Estimated by a model fitted to DFT

We ran ML-estimated r²SCAN+rVV10 on a Pr2O2S (0001)/Na2Se (111) stack and found that its work of separation is 0.4 J/m².
We ran ML-estimated r²SCAN+rVV10 on an YCuO2 (11-22)/ScNiBi (100) stack and found that its work of separation is 1.5 J/m².
We ran ML-estimated r²SCAN+rVV10 on a PdCoO2 (0001)/Rb2O (100) stack (remark: this method failed a lab check: work of separation) and found that its work of separation is 1.5 J/m².
When a BAsO4 (100)/BaO (100) stack is calculated with ML-estimated r²SCAN+rVV10, the work of separation is 0.5 J/m².
When an Au (111)/Hf3Ge2 (110) stack is calculated with ML-estimated r²SCAN+rVV10, the work of separation is 3.6 J/m².
We ran ML-estimated r²SCAN+rVV10 on Ni(001) on Ta-ended Ta2B(001) (CuAl2 structure) (remark: this method has passed no lab check, and failed one on pairs that react) and found that its work of separation is 5.4 J/m².
We ran ML-estimated r²SCAN+rVV10 on P63/mmc LaSeF(10-10) on P-1 Nb2Se9(010) and found that its work of separation is 0.5 J/m².
When the Ca (001)/thortveitite-type Y2Si2O7 (110) interface is calculated with ML-estimated r²SCAN+rVV10 (remark: this method failed a lab check: a work of adhesion's change between two substrates), the work of separation is 1 J/m².
We ran ML-estimated r²SCAN+rVV10 on Fm-3m Au(100) on Fd-3m HfW2(100) and found that its work of separation is 4.5 J/m².
When P6/mmm ThIr5(11-21) on P42/n Ag4SiO4(110) is calculated with ML-estimated r²SCAN+rVV10 (remark: this method failed a lab check: work of separation), the work of separation is 2.8 J/m².
We ran ML-estimated r²SCAN+rVV10 on Pbcn Mo2C(010) on I4/mmm Ba2ZrO4(110) (remark: this method failed a lab check: work of separation) and found that its work of separation is 1.8 J/m².
We ran ML-estimated r²SCAN+rVV10 on Pm-3m MgAg(100) on Pnma TiSi(001) and found that its work of separation is 2.1 J/m².
When P3121 BaZnO2(0001) on P63/mmc MoSe2(0001) is calculated with ML-estimated r²SCAN+rVV10, the work of separation is 0.4 J/m².
We ran ML-estimated r²SCAN+rVV10 on P6/mmm AlB2(10-12) on P4/mmm BaNb4O6(001) and found that its work of separation is 2 J/m².
When a TiRe (110)/Ni3S2 (21-31) stack is calculated with ML-estimated r²SCAN+rVV10, the work of separation is 3.3 J/m².
When a TbN (100)/PbSe (100) stack is calculated with ML-estimated r²SCAN+rVV10, the work of separation is 0.7 J/m².
We ran ML-estimated r²SCAN+rVV10 on a NdSb (100)/Cu2CdGeTe4 (001) stack (remark: this method failed a lab check: work of separation) and found that its work of separation is 1 J/m².
When an In (001)/Mo5Ge3 (100) stack is calculated with ML-estimated r²SCAN+rVV10, the work of separation is 1.8 J/m².
When a CoPt (100)/Co2B (211) stack is calculated with ML-estimated r²SCAN+rVV10, the work of separation is 4.3 J/m².
When a SrRuO3 (010)/ThTe (110) stack is calculated with ML-estimated r²SCAN+rVV10, the work of separation is 4.5 J/m².
When a SrGa4 (112)/RuSe2 (100) stack is calculated with ML-estimated r²SCAN+rVV10 (remark: this method failed a lab check: work of separation), the work of separation is 1.4 J/m².
When a body-centered cubic W (111)/Pd4Se (001) stack is calculated with ML-estimated r²SCAN+rVV10, the work of separation is 5.1 J/m².
We ran ML-estimated r²SCAN+rVV10 on a SrHg (100)/PtSn (10-10) stack and found that its work of separation is 1.7 J/m².
When a Ti3AlC (111)/Pd (100) stack is calculated with ML-estimated r²SCAN+rVV10, the work of separation is 5.3 J/m².
When a NdHg (110)/Cu2GeS3 (010) stack is calculated with ML-estimated r²SCAN+rVV10 (remark: this method failed a lab check: work of separation), the work of separation is 1.9 J/m².
When a TiGe2 (111)/Hf5Ge3 (10-11) stack is calculated with ML-estimated r²SCAN+rVV10, the work of separation is 3 J/m².
We ran ML-estimated r²SCAN+rVV10 on a Ta2N (0001)/body-centered cubic W (111) stack and found that its work of separation is 5.4 J/m².
When a Fe4N (111)/TiAl3 (001) stack is calculated with ML-estimated r²SCAN+rVV10, the work of separation is 4.1 J/m².
We ran ML-estimated r²SCAN+rVV10 on a RuTe2 (111)/K2S (111) stack and found that its work of separation is 0.4 J/m².
We ran ML-estimated r²SCAN+rVV10 on a PdCu3 (100)/BaAg5 (11-21) stack and found that its work of separation is 2.4 J/m².
When a Ta3AlC2 (0001)/HfN (100) stack is calculated with ML-estimated r²SCAN+rVV10, the work of separation is 2.9 J/m².
When I-42d MgSiAs2(101) on P-3m1 Ba3MgNb2O9(01-11) is calculated with ML-estimated r²SCAN+rVV10, the work of separation is 1 J/m².